Rough figures, taken from calculations and perturbed at random

monoclinic HfO2, vacancy on the O sublattice directly beside the V_O defect
functional: approximate HSE06
binding energy (positive if they attract) (between neutral defects): -0.1 eV